Estimates for ideal, clean interfaces

According to surrogate r2SCAN+rVV10, the ZrGe2(021)/TiAl(101) interface has a work of separation of 2.81 J/m². At the surrogate r2SCAN+rVV10 level, the Bi4Se3(0001)/tetragonal MoO2(101) interface shows a work of separation of 0.75 J/m². According to surrogate r2SCAN+rVV10, the LaRhO3(100)/LaFeO3(100) interface has a work of separation of 3.33 J/m². At the surrogate r2SCAN+rVV10 level, the HfN(100)/MgB2(10-11) interface shows a work of separation of 2.07 J/m².